Estimates for ideal, clean interfaces

Fe(110) [Im-3m]/Cu$_{2}$HgSiS$_{4}$(110) [Pmn2$_{1}$] interface
functional: surrogate r2SCAN+rVV10
remark: this method failed a lab check: work of separation
work of interfacial separation: 1.85 J/m^2

Ti$_{8}$C$_{5}$(0001) [R-3m]/LaMg$_{2}$(111) [Fd-3m] interface
functional: surrogate r2SCAN+rVV10
work of interfacial separation: 3.26 J/m^2

Pd$_{4}$S(001) [P-42$_{1}$c]/CaGeN$_{2}$(100) [I-42d] interface
functional: surrogate r2SCAN+rVV10
remark: this method failed a lab check: work of separation
work of interfacial separation: 2.29 J/m^2

C2/m Ni3Sn4(100) on Cmcm Ta3N5(001)
functional: surrogate r2SCAN+rVV10
remark: this method failed a lab check: work of separation
work of interfacial separation: 2.22 J/m^2

Hf(0001) [P6$_{3}$/mmc]/CsCuO(100) [Cmcm] interface
functional: surrogate r2SCAN+rVV10
remark: this method failed a lab check: work of separation
work of interfacial separation: 1.86 J/m^2

Pb(001) on YAlO3(100) (orthorhombic perovskite structure)
functional: surrogate r2SCAN+rVV10
remark: this method failed a lab check: a work of adhesion's change between two substrates
work of separation (WoS): 0.56 J/m^2

PdTe$_{2}$(0001) [P-3m1]/HgF$_{2}$(111) [Fm-3m] interface
functional: surrogate r2SCAN+rVV10
remark: this method failed a lab check: work of separation
work of interfacial separation: 0.8 J/m^2

LaZn$_{5}$(10-10) [P6/mmm]/PbTiO$_{3}$(100) [P4mm] interface
functional: surrogate r2SCAN+rVV10
remark: this method failed a lab check: work of separation
work of interfacial separation: 2.2 J/m^2

Ta$_{3}$Al$_{2}$C(110) [P4$_{1}$32]/Nb$_{2}$Se$_{3}$(10-1) [P2$_{1}$/m] interface
functional: surrogate r2SCAN+rVV10
work of interfacial separation: 1.92 J/m^2

LaMg$_{2}$(100) [Fd-3m]/PbS(100) [Fm-3m] interface
functional: surrogate r2SCAN+rVV10
remark: this method failed a lab check: work of separation
work of interfacial separation: 1.5 J/m^2

TeO$_{3}$(01-12) [R-3c]/CuBS$_{2}$(101) [I-42d] interface
functional: surrogate r2SCAN+rVV10
work of interfacial separation: 1.83 J/m^2

P-6m2 NbN(10-11) on Cmcm Ta3N5(110)
functional: surrogate r2SCAN+rVV10
remark: this method failed a lab check: work of separation
work of interfacial separation: 2.86 J/m^2

Fm-3m ErAs(100) on P63mc MoN(10-10)
functional: surrogate r2SCAN+rVV10
work of interfacial separation: 2.1 J/m^2

Al$_{2}$O$_{3}$(100) [C2/m]/SnTe(100) [Fm-3m] interface
functional: surrogate r2SCAN+rVV10
work of interfacial separation: 0.31 J/m^2

Ti$_{5}$Si$_{4}$(100) [P4$_{1}$2$_{1}$2]/AgScSe$_{2}$(10-10) [P-3m1] interface
functional: surrogate r2SCAN+rVV10
remark: this method failed a lab check: work of separation
work of interfacial separation: 2.21 J/m^2

YRh$_{2}$(110) [Fd-3m]/Sc$_{3}$InN(110) [Pm-3m] interface
functional: surrogate r2SCAN+rVV10
work of interfacial separation: 3.22 J/m^2